Surrogate-model predictions

At the surrogate r2SCAN+rVV10 level, P63/mmc Cd(0001) on P6/mmm ScB2(11-20) shows a work of separation per unit area of 1.83 J m-2.
At the surrogate r2SCAN+rVV10 level, a film of orthorhombic copper germanide (100) on rutile iridium oxide (100) shows a work of separation per unit area of 2.23 J m-2.
According to surrogate r2SCAN+rVV10, Pm-3m BaNbO3(111) on Fd-3m ZnGa2O4(111) (remark: this method failed a lab check: work of separation) has a work of separation per unit area of 3.17 J m-2.
According to surrogate r2SCAN+rVV10, a film of hexagonal carbon(0001) on rhombohedral yttrium oxyfluoride (0001) (remark: this method failed a lab check: work of separation) has a work of separation per unit area of 0.28 J m-2.
At the surrogate r2SCAN+rVV10 level, P63mc ZnO(10-10) on R-3 ZnPdF6(01-12) shows a work of separation per unit area of 0.79 J m-2.
According to surrogate r2SCAN+rVV10, a film of tetragonal copper zinc germanium selenide (101) on cubic sodium chloride (100) has a work of separation per unit area of 0.21 J m-2.
At the surrogate r2SCAN+rVV10 level, a film of orthorhombic nickel monosilicide (001) on bcc tantalum(110) shows a work of separation per unit area of 4.28 J m-2.
According to surrogate r2SCAN+rVV10, a film of titanium disilicide (001) [Fddd] on rhombohedral RbNdS2(10-14) (remark: this method failed a lab check: work of separation) has a work of separation per unit area of 0.82 J m-2.
At the surrogate r2SCAN+rVV10 level, F-43m ZnS(110) on R-3m BaNiF6(10-10) shows a work of separation per unit area of 0.28 J m-2.
At the surrogate r2SCAN+rVV10 level, a film of tetragonal Ir3Si(110) on monoclinic tantalum pentoxide (110) (remark: this method failed a lab check: work of separation) shows a work of separation per unit area of 1.58 J m-2.
At the surrogate r2SCAN+rVV10 level, a film of body-centered tetragonal indium(001) on fcc nickel(111) shows a work of separation per unit area of 2.52 J m-2.
At the surrogate r2SCAN+rVV10 level, Fm-3m Ag(110) on I-42d CuGaSe2(110) (remark: this method failed a lab check: work of separation) shows a work of separation per unit area of 1 J m-2.